Properties predicted by machine learning (not simulated directly).

ML-r²SCAN shifted to the HSE06 gap predicts that K4RbNa2Zn3H13 [Cmc21] has a theoretical maximum power conversion efficiency of a 0.5 μm thick solar cell from direct absorption of 0.0 %.

ML-r²SCAN predicts that Pb2Fe3O3S2 [Pbam] has a spacing of the two lowest conduction bands in the spin channel of the CBM of 0.02 eV.